Surrogate-model predictions for real and hypothetical materials (not first-principles results).

ML-r2SCAN run on Nb3Rh4Cu2 [P-3m1] finished: root mean square (RMS) electron velocity on the Fermi surface = 2.80 ×10⁵ m/s